Estimated by a model fitted to DFT

alpha-quartz silicon(IV) oxide [P3221, No. 154], Sn_Si-Vac_Si associate; ML-HSE06 hybrid DFT (remark: shallow levels aren't counted); donor level (+1/0) below Ec: 6.76 eV
4H-SiC [P63mc], K on C's site next to Sn on C's site; estimated HSE06 hybrid DFT (remark: shallow levels aren't counted); donor level (+1/0) below Ec: 1.69 eV
HfSiO4 [I41/amd], Cu on Hf's site next to interstitial vanadium (V, which isn't a vacancy); ML-HSE06 hybrid DFT (remark: shallow levels aren't counted); acceptor level (0/−1) below Ec: 4 eV
diamond (carbon), Zr_C-K_i associate; ML-HSE06 hybrid DFT (remark: shallow levels aren't counted); double donor level (+2/+1) below Ec: 5.28 eV
zinc-blende Si0.5Ge0.5, Sr_Ge-Si_i associate, an ordered alloy; ML-estimated HSE06 hybrid DFT (remark: shallow levels aren't counted); donor level (+1/0) below Ec: 0.71 eV
zinc-blende gallium monophosphide [F-43m, No. 216], Hf_Ga-Ti_Ga associate; ML-estimated HSE06 hybrid DFT (remark: shallow levels aren't counted); double donor level (+2/+1) below Ec: 1.61 eV
zircon-type ZrSiO4, La_Zr-Mg_Si associate; surrogate HSE06 hybrid DFT (remark: shallow levels aren't counted); acceptor level (0/−1) below Ec: 5.51 eV
B4 zinc monoxide, Sn_Zn-N_i associate; surrogate HSE06 hybrid DFT (remark: shallow levels aren't counted); double donor level (+2/+1) below Ec: 2.07 eV
α-aluminum(III) oxide [R-3c, No. 167], Cd_Al-Si_Al associate; estimated HSE06 hybrid DFT (remark: shallow levels aren't counted); transition level (−2/−4) below Ec: 0.04 eV
hexagonal gallium mononitride, Sn_Ga-Cl_i associate; surrogate HSE06 hybrid DFT (remark: shallow levels aren't counted); double donor level (+2/+1) below Ec: 1.39 eV
β-gallium sesquioxide [C2/m, No. 12], P_O-Si_Ga associate; ML-estimated HSE06 hybrid DFT (remark: shallow levels aren't counted); transition level (+4/+2) below Ec: 2.7 eV
β-trisilicon tetranitride, Fe_Si-Vac_N associate; ML-HSE06 hybrid DFT (remark: shallow levels aren't counted); double acceptor level (−1/−2) below Ec: 1.87 eV